| crystal | space group | theory | elastic constant (C11) [GPa] |
|---|---|---|---|
| GaMnAg2S4 | I-4 | ML-r2SCAN meta-GGA | 79 |
| BaSrGe4Pd11 | P21/m | ML-r2SCAN meta-GGA | 159 |
| NbScNiS3 | Cmcm | ML-r2SCAN meta-GGA | 201 |
| Te4H10PdN8O6 | P-1 | ML-r2SCAN+rVV10 | 49 |
| Pd3Te | Pmmn | ML-r2SCAN meta-GGA | 183 |
| Hf3Zn2GePt2Rh | I4/m | ML-r2SCAN meta-GGA | 232 |
| Ga3CuV4 | P-4m2 | ML-r2SCAN meta-GGA | 201 |
| BiAlPd6 | P4/mmm | ML-r2SCAN meta-GGA | 214 |
| SnGa2NiO6 | R3 | ML-r2SCAN meta-GGA | 361 |
| Zn9Fe2Co2Ni4Pt6 | P-1 | ML-r2SCAN meta-GGA | 265 |
| Sn4Ga7Zn8 | Cccm | ML-r2SCAN meta-GGA | 90 |
| Sn2MnLu2 | C2/m | ML-r2SCAN meta-GGA | 127 |
| Hf3Ge2O | P4132 | ML-r2SCAN meta-GGA | 268 |
| SrCaCe2Ni | P4/mmm | ML-r2SCAN meta-GGA | 56 |
| Ga2NiTb | Cmcm | ML-r2SCAN meta-GGA | 181 |
| Al4AgPd3Zr2 | P-4m2 | ML-r2SCAN meta-GGA | 167 |
| AlCu3Hf2 | Pbam | ML-r2SCAN meta-GGA | 219 |
| Sn3TeS3 | P21/m | ML-r2SCAN+rVV10 | 42 |
| Pt2MoY3 | P4/mmm | ML-r2SCAN meta-GGA | 168 |
| TiLiF4 | P-1 | ML-r2SCAN+U | 102 |
| SnNiLaLi | F-43m | ML-r2SCAN meta-GGA | 115 |
| Ca9Ge4O | I4/m | ML-r2SCAN meta-GGA | 83 |
| IrCo2In5 | I4/mcm | ML-r2SCAN meta-GGA | 137 |
| ZnSiF6 | C2/c | ML-r2SCAN meta-GGA | 70 |
| CdCu4Yb | F-43m | ML-r2SCAN meta-GGA | 150 |
| AlCuTiSr | R3m | ML-r2SCAN meta-GGA | 121 |
| InPd2Nb2Sb | I-42d | ML-r2SCAN meta-GGA | 208 |
| SnAu2InEu | I-4m2 | ML-r2SCAN meta-GGA | 101 |
| ScAl8 | I4/mmm | ML-r2SCAN meta-GGA | 137 |
| Zr2P2O12S | Cc | ML-r2SCAN meta-GGA | 135 |
| CdUO4 | Cmmm | ML-r2SCAN meta-GGA | 246 |
| CaSc2Ni | Pnma | ML-r2SCAN meta-GGA | 75 |